Surrogate-model predictions for materials that may not exist (not first-principles results):

With ML-r²SCAN + spin-orbit coupling, we obtain for CsH5P2O6 (#15) a conduction-band spin-splitting coefficient α of 0.0000 eV Å.

Calculations on K4BaTa2S8 (Ibam) with ML-r²SCAN + spin-orbit coupling yield a conduction-band spin-splitting coefficient α of 0.0000 eV Å.

Calculations on Nd3Al9Si16Sb12 (#1) with ML-r²SCAN + spin-orbit coupling yield a conduction-band spin-splitting coefficient α of 0.1521 eV Å.

With ML-r²SCAN + spin-orbit coupling, we obtain for BaSrCa2Se4 (#10) a conduction-band spin-splitting coefficient α of 0.0000 eV Å.

With ML-r²SCAN + spin-orbit coupling, we obtain for CsCa2SbCl8 (#10) a conduction-band spin-splitting coefficient α of 0.0000 eV Å.

Calculations on CsCa(N3)3 (#15) with ML-r²SCAN + spin-orbit coupling yield a conduction-band spin-splitting coefficient α of 0.0000 eV Å.

Calculations on Cs6ClF5 (#12) with ML-r²SCAN + spin-orbit coupling yield a conduction-band spin-splitting coefficient α of 0.0000 eV Å.

Calculations on Cs2Ca8GeBr2N4F6 (#2) with ML-r²SCAN + spin-orbit coupling yield a conduction-band spin-splitting coefficient α of 0.0000 eV Å.

With ML-r²SCAN + spin-orbit coupling, we obtain for FrHS2O7 (#2) a conduction-band spin-splitting coefficient α of 0.0000 eV Å.

With ML-r²SCAN + spin-orbit coupling, we obtain for Cu2ZnGeSeS3 (#8) a conduction-band spin-splitting coefficient α of 0.2181 eV Å.

Calculations on Sr4SeBr6 (Imm2) with ML-r²SCAN + spin-orbit coupling yield a conduction-band spin-splitting coefficient α of 0.0727 eV Å.

With ML-r²SCAN + spin-orbit coupling, we obtain for NiCoAlF6 (#74) a conduction-band spin-splitting coefficient α of 0.0000 eV Å.

With ML-r²SCAN + spin-orbit coupling, we obtain for C8H4N4Cl2 (#14) a conduction-band spin-splitting coefficient α of 0.0000 eV Å.

Calculations on SeTcI (C2/m) with ML-r²SCAN + spin-orbit coupling yield a conduction-band spin-splitting coefficient α of 0.0000 eV Å.

Calculations on Ca4CeTh3P8 (R-3m) with ML-r²SCAN + spin-orbit coupling yield a conduction-band spin-splitting coefficient α of 0.0000 eV Å.

With ML-r²SCAN + spin-orbit coupling, we obtain for ordered SiSe1.5S0.5 (#4) a conduction-band spin-splitting coefficient α of 0.0772 eV Å.

With ML-r²SCAN + spin-orbit coupling, we obtain for KSn (#142) a conduction-band spin-splitting coefficient α of 0.0000 eV Å.

With ML-r²SCAN + spin-orbit coupling, we obtain for Sr2ZnSb2 (#72) a conduction-band spin-splitting coefficient α of 0.0000 eV Å.

With ML-r²SCAN + spin-orbit coupling, we obtain for ordered Cs0.625K0.375Br (#166) a conduction-band spin-splitting coefficient α of 0.0000 eV Å.

Calculations on Sr2OCl3 (#160) with ML-r²SCAN + spin-orbit coupling yield a conduction-band spin-splitting coefficient α of 0.0615 eV Å.

Calculations on Tl2PbSnCl6 (#12) with ML-r²SCAN + spin-orbit coupling yield a conduction-band spin-splitting coefficient α of 0.0000 eV Å.

With ML-r²SCAN + spin-orbit coupling, we obtain for HgGeS3 (#12) a conduction-band spin-splitting coefficient α of 0.0000 eV Å.

Calculations on RbBiS2 (R-3m) with ML-r²SCAN + spin-orbit coupling yield a conduction-band spin-splitting coefficient α of 0.0000 eV Å.

With ML-r²SCAN + spin-orbit coupling, we obtain for O14H14N2In3 (#2) a conduction-band spin-splitting coefficient α of 0.0000 eV Å.

Calculations on Ba7H3AgN2O6 (#11) with ML-r²SCAN + spin-orbit coupling yield a conduction-band spin-splitting coefficient α of 0.0000 eV Å.

Calculations on Mn2SiO5 (Pnnm) with ML-r²SCAN + spin-orbit coupling yield a conduction-band spin-splitting coefficient α of 0.0000 eV Å.

With ML-r²SCAN + spin-orbit coupling, we obtain for C6H5N3OS (P21) a conduction-band spin-splitting coefficient α of 0.0601 eV Å.

With ML-r²SCAN + spin-orbit coupling, we obtain for BaAgVO4 (P21/m) a conduction-band spin-splitting coefficient α of 0.0000 eV Å.

Calculations on Cs2PbBr4 (#54) with ML-r²SCAN + spin-orbit coupling yield a conduction-band spin-splitting coefficient α of 0.0000 eV Å.

With ML-r²SCAN + spin-orbit coupling, we obtain for Ge13H20Nb2O5 (#15) a conduction-band spin-splitting coefficient α of 0.0000 eV Å.

Calculations on In2BH2Se2 (P-1) with ML-r²SCAN + spin-orbit coupling yield a conduction-band spin-splitting coefficient α of 0.0000 eV Å.

With ML-r²SCAN + spin-orbit coupling, we obtain for Li2TiUO6 (#148) a conduction-band spin-splitting coefficient α of 0.0000 eV Å.